Task: estimate the ML model of a dielectric-dependent hybrid + SOC result for SrZr0.25Hf0.75O3/Sr0.5Pb0.5Hf0.25Ti0.75O3 on BaSnO3(001) (remark: this method failed a lab check).
Answer: band offset VBM(SrZr0.25Hf0.75O3) − VBM(Sr0.5Pb0.5Hf0.25Ti0.75O3) -1.24 eV

Task: estimate the ML model of a dielectric-dependent hybrid + SOC result for BaHf0.75Ti0.25O3/SrSnO3 on KTaO3(001) (remark: this method failed a lab check).
Answer: band offset VBM(BaHf0.75Ti0.25O3) − VBM(SrSnO3) 0.48 eV

Q: What does an ML model of a dielectric-dependent hybrid + SOC give for the PbSnO3/LaxBi1−xInO3 (x = 0.5) interface, strained to BiInO3 (001) (remark: this method failed a lab check)?
A: The band offset VBM(PbSnO3) − VBM(La0.5Bi0.5InO3) is -0.04 eV.

Q: What does an ML model of a dielectric-dependent hybrid + SOC give for the β-(AlxGa1−x)2O3 (x = 0.75)/β-Al1.25In0.25Ga0.5O3 interface, strained to β-Ga2O3 (010) (remark: this method failed a lab check)?
A: The band offset VBM(β-Al1.5Ga0.5O3) − VBM(β-Al1.25In0.25Ga0.5O3) is 0.02 eV.